Surrogate-model predictions

Compound; Space group; Case; Theory; Remark; Result
wurtzite GaN; -; complex of carbon at a nitrogen site and lanthanum at a gallium site; ML-predicted HSE06; -; charge-conserving binding energy for C_N(+3) + La_Ga(+1) + h⁺ → C_N–La_Ga(+5) 1.63 eV
hafnon, HfSiO4; -; B_Si-Mn_Hf pair; surrogate HSE06; shallow levels aren't counted; +1/0 charge-state transition energy above the VBM 0.92 eV
bixbyite In2O3; -; substitutional Ca on the In sublattice next to substitutional N on the O sublattice; estimated HSE06; shallow levels aren't counted; +4/+3 charge-state transition energy above the VBM 0.89 eV
β-Ga2O3; -; nearest-neighbour pair of the S_O substitutional defect and one Cu atom in place of a host Ga atom; ML-estimated HSE06; shallow levels aren't counted; E_C − ε(-1/-2) 1.09 eV
monoclinic ZrO2; -; Ge-on-Zr substitution in the first coordination shell of one Sb atom in place of a host Zr atom; surrogate HSE06; shallow levels aren't counted; position of the +2/+1 level above the VBM 0.39 eV
monoclinic HfO2; P21/c; Br_O-N_O pair; ML-HSE06; -; neutral binding energy 4.11 eV
cubic InP; F-43m; As occupying one In site and a single As atom replacing In on neighbouring sites; estimated HSE06; shallow levels aren't counted; ε(+2/+1) above the valence band maximum 0.89 eV
alpha-Al2O3; R-3c; interstitial O atom immediately neighbouring one Li atom in an interstitial position; ML-predicted HSE06; shallow levels aren't counted; ε(+1/-1) − E_V 3.7 eV
SiC; -; Zr on interstitial sites in charge state +1, 4H; ML-predicted HSE06; -; diffusion barrier 2.26 eV
bulk hexagonal BN; -; one Si atom in place of a host B atom with one F atom in place of a host N atom as its nearest neighbour; surrogate HSE06; -; pair binding energy (F_N(0) + Si_B(0) → F_N–Si_B(0)) 2.46 eV
fluorite CaF2; -; nearest-neighbour configuration of W occupying one Ca site and one Mn atom in place of a host Ca atom; ML-predicted HSE06; -; complex binding energy with E_F at mid-gap 0.35 eV
α-quartz SiO2; -; nearest-neighbour configuration of one C atom in an interstitial position and the Na interstitial; ML-predicted HSE06; -; binding energy of the complex formed via C_i(-2) + Na_i(+1) → C_i–Na_i(-1) 3.43 eV
ZnSe; -; interstitial S with charge -2, zinc-blende; estimated r2SCAN; -; activation energy for migration 1.14 eV
diamond cubic Si; -; Ag_Si-Cl_i pair; ML-predicted HSE06; shallow levels aren't counted; ε(0/-1) above the valence band maximum 0.9 eV
La2O3; -; Pd on interstitial sites [0], hexagonal; ML-estimated r2SCAN; -; long-range migration barrier 0.68 eV
BAs; F-43m; diffusing Au interstitials carrying total charge +1, zinc-blende; ML-estimated r2SCAN; -; migration barrier 1.08 eV
wurtzite ZnO; -; Be on Zn's site next to N on O's site; ML-HSE06; -; binding energy for all-neutral constituents 0.22 eV
α-Ge; -; substitutional Sn on the Ge site directly beside one Ge atom in an interstitial position; estimated HSE06; -; binding energy evaluated at the valence band's top 0.13 eV
wurtzite BeO; P63mc; As in place of one Be atom paired with Zn on the Be site; ML-estimated HSE06; -; fixed-charge binding energy for As_Be(+3) + Zn_Be(0) → As_Be–Zn_Be(+3) -0.14 eV
zinc-blende GaAs; -; As_Ga-Mn_i pair; ML-HSE06; -; energy gain upon As_Ga(+1) + Mn_i(+1) → As_Ga–Mn_i(+2) 0.36 eV
zinc-blende SiGe; -; extra N atom between lattice sites immediately neighbouring a single Sn atom replacing Ge, an ordered alloy; surrogate HSE06; -; defect-pair binding energy for Sn_Ge(0) + N_i(0) → Sn_Ge–N_i(0) 0.17 eV
β-Si3N4; -; Hf replacing a Si atom paired with P substituting for Si; ML-predicted HSE06; -; binding energy with the Fermi level at the valence band's top 0.27 eV
Ru; P63/mmc; Y_Ru-V_Ru pair, hcp; ML-r2SCAN; -; energy barrier for diffusion (excluding formation) 2.65 eV
wurtzite AlN; -; manganese replacing an aluminum atom next to strontium substituting for aluminum; ML-HSE06; shallow levels aren't counted; ε(-1/-2) above the valence band maximum 3.17 eV